# Estimates from a network trained on simulations for known or invented materials

ML-r²SCAN gives Y6CoAl2 [Ama2, no. 40] a magnetisation μ_0M of 0.049 T.

ML-r²SCAN gives CuCrZrS4 [Imma] a magnetisation μ_0M of 0.003 T.